# Values estimated by a neural network for real and hypothetical materials (not first-principles results)

When sodium chromium platinum sulfide (Na2Cr2PtS6) in No. 12 is calculated with ML-HSE06, the predicted VBM–CBM gap is 2.36 eV.
When Ca6Mg4S2Br10O3 in No. 16 is calculated with ML-GW (G0W0@r2SCAN), the predicted VBM–CBM gap is 5.67 eV.
We ran ML-HSE06 on C5H8LiNO4 in No. 1 and found that its predicted VBM–CBM gap is 6.21 eV.
We ran ML-HSE06 on RuSi2O6 in No. 15 and found that its predicted VBM–CBM gap is 2.27 eV.
When beryllium chromate (BeCrO4) in No. 63 is calculated with ML-HSE06, the predicted VBM–CBM gap is 3.42 eV.
When Cs2K3AgAs2 in P63/mmc is calculated with ML-HSE06, the predicted VBM–CBM gap is 1.04 eV.
When aluminum indium tin carbide (Al4In8Sn3C12) in No. 15 is calculated with ML-DD-RSH-CAM, the predicted VBM–CBM gap is 0.98 eV.
When C7H13BF3P in No. 11 is calculated with ML-HSE06, the predicted VBM–CBM gap is 6.61 eV.
We ran ML-HSE06+D3 on barium nickel arsenide (BaNi2As2) in No. 62 and found that its predicted VBM–CBM gap is 0.00 eV.
When Cs2Ca(TeO3)2 in No. 166 is calculated with ML-HSE06, the predicted VBM–CBM gap is 4.99 eV.
We ran ML-HSE06 on C3HClSe3 in No. 14 and found that its predicted VBM–CBM gap is 2.50 eV.
When cesium potassium zinc antimonide (CsK3ZnSb2) in No. 194 is calculated with ML-HSE06, the predicted VBM–CBM gap is 1.47 eV.